Rough figures, taken from calculations and perturbed at random

[approximate HSE06] 4H-SiC (P63mc), one C atom in place of a host Si atom in the first coordination shell of substitutional B on the Si site: binding energy when E_F lies at the valence band's top = 0.93 eV
[approximate HSE06] Hf0.5Zr0.5O2 in hafnia's polar orthorhombic form, with Hf and Zr in alternate (001) planes, Sc on Hf's site next to W on Hf's site: location of ε(+1/0) above the valence band edge = 3.28 eV
[approximate HSE06] c-Si, S on Si's site next to interstitial Ni (remark: S_Si–Ni_i(-1) has rearranged away from the named sites): transition level above valence band (0/-1) = 0.44 eV
[approximate HSE06] alpha-quartz GeO2 (P3121), nearest-neighbor pair of a missing O atom and N at an O site (remark: N_O–v_O(+1) has rearranged away from the named sites): binding energy for N_O(0) + v_O(+1) → N_O–v_O(+1) = 2.69 eV
[approximate HSE06] β-Si3N4, complex of Al replacing a Si atom and C on the N site: charge-conserving binding energy for Al_Si(-1) + C_N(0) → Al_Si–C_N(-1) = -0.79 eV
[approximate HSE06] wurtzite ZnO (P63mc), Li_i interstitial beside substitutional Ag on the Zn sublattice: ε(+1/0) referenced to the valence band edge = -0.1 eV
[approximate HSE06] hexagonal La2O3 (P-3m1), one Si atom in place of a host La atom next to an empty La lattice site (remark: Si_La–v_La can rearrange into a lower defect): energy gain upon Si_La(+1) + v_La(-3) → Si_La–v_La(-2) = 0.61 eV
[approximate HSE06] monoclinic ZrO2 (P21/c), Sc occupying one Zr site in the first coordination shell of one Hf atom in place of a host Zr atom: energy of the +2/0 transition below the conduction band bottom = 5.47 eV
[approximate HSE06] monoclinic HfO2 (P21/c), S on the O sublattice next to a single Y atom replacing Hf (remark: a level of S_O–Y_Hf may be missing): equilibrium binding energy at the conduction band's bottom = -0.13 eV
[approximate HSE06] zinc-blende GaP, nearest-neighbor pair of magnesium at a gallium site and cadmium replacing a gallium atom: thermodynamic -1/-2 level above the valence band = 0.66 eV
[approximate HSE06] Ga2O3, mobile interstitial Cu in the +1 charge state, β-phase: rate-limiting migration barrier (along [0 1 0]) = 0.44 eV
[approximate HSE06] diamond-cubic Ge, Sb on Ge's site next to Sb on Ge's site: binding energy when E_F lies at mid-gap = -0.26 eV
[approximate HSE06] alpha-quartz SiO2 (P3221), N on the O site: energy of the 0/-1 transition below the conduction band bottom = 4.35 eV
[approximate r2SCAN] GaAs (F-43m), substitutional Fe on the Ga sublattice diffusing with a Ga vacancy [-3], zinc-blende, unpaired electrons: 5: migration energy (in all three dimensions) = 1.98 eV
[approximate HSE06] wurtzite AlN, Zn-on-Al substitution and Si substituting for Al on neighbouring sites: depth of the +1/0 level below the CBM = 5.45 eV
[approximate HSE06] 2H-MoS2 (P63/mmc), complex of Ti at a site normally held by Mo and C substituting for S at nearest-neighbour separation: neutral complex dissociation energy = 0.17 eV
[approximate HSE06] cubic Y2O3 (Ia-3), Zr_Y substitutional defect and Ca on the Y sublattice side by side: energy gain upon Ca_Y(0) + Zr_Y(+1) → Ca_Y–Zr_Y(+1) = 0.44 eV
[approximate HSE06] CuAu-I ordered InGaAs2, Te at a site normally held by As paired with a vacancy on the As sublattice at nearest-neighbour distance, an ordered alloy: binding energy (Fermi level at mid-gap) = -0.47 eV
[approximate HSE06] fluorite CaF2, lanthanum at a calcium site paired with substitutional yttrium on the calcium sublattice (remark: the host may rearrange around La_Ca–Y_Ca(0)): binding energy, neutral complex from neutral partners = 1.35 eV
[approximate HSE06] wurtzite GaN, interstitial Li beside Mn substituting for Ga: Fermi-level-dependent binding energy at the valence band's top = -0.45 eV
[approximate HSE06] α-Al2O3, nearest-neighbour pair of one Si atom in place of a host Al atom and one La atom in place of a host Al atom: binding energy (positive if they attract) (La_Al(+1) + Si_Al(+1) → La_Al–Si_Al(+2)) = 0.14 eV
[approximate HSE06] BN (F-43m), C substituting for N in the first coordination shell of a single C atom replacing B (remark: at or just beyond a band edge in HSE06): depth of the 0/-2 level below the CBM = -0.06 eV
[approximate HSE06] hafnon, HfSiO4, B on Si's site: ε(+1/0) − E_V = 0.9 eV
[approximate HSE06] bixbyite In2O3, nearest-neighbour configuration of the C_O substitutional defect and the Zr_In substitutional defect (remark: at or just beyond a band edge in HSE06): transition level above valence band (0/-1) = 2.72 eV
[approximate HSE06] orthorhombic Si2N2O, Al_Si substitution paired with a missing oxygen atom: binding energy (Fermi level at the valence band's top) = 1.06 eV
[approximate r2SCAN] MgO (Fm-3m), mobile interstitial Pt, q = 0, rock-salt: migration enthalpy (in all three dimensions) = 0.74 eV
[approximate HSE06] bixbyite Sc2O3, one Al atom in place of a host Sc atom in the first coordination shell of Al substituting for Sc: binding energy (positive if they attract) (Al_Sc(0) + Al_Sc(0) → Al_Sc–Al_Sc(0)) = -0.56 eV
[approximate HSE06] sphalerite ZnSe, N-on-Se substitution in the first coordination shell of Cl substituting for Se: binding energy (positive if they attract) (between neutral defects) = 2.75 eV
[approximate HSE06] tetragonal SrTiO3, Nb_Ti substitution beside a F atom occupying an O site (remark: sensitive to the host's soft mode; the perfect host can distort, which the reference lacks): binding energy (positive if they attract) (Fermi level at mid-gap) = -0.47 eV
[approximate HSE06] wurtzite BeO, substitutional F on the O site immediately neighbouring one B atom in place of a host Be atom (remark: B_Be–F_O can rearrange into a lower defect): binding energy (positive if they attract) (B_Be(-1) + F_O(0) → B_Be–F_O(-1)) = 2.24 eV
[approximate HSE06] rutile SnO2, complex of substitutional F on the O sublattice and N in place of one O atom (remark: F_O–N_O(+6) can rearrange into a lower defect; F_O–N_O(+6) may not be converged; F_O–N_O(+5) may not be converged; the host may rearrange around F_O–N_O(+5); the host may rearrange around F_O–N_O(+6)): position of the +6/+5 level above the VBM = 0.22 eV
[approximate HSE06] InGaZnO4 (P2/m), W on the In sublattice and the O_i defect on neighbouring sites, an ordered alloy (remark: the host may rearrange around W_In–O_i(0)): binding energy of the 0 complex = 2.33 eV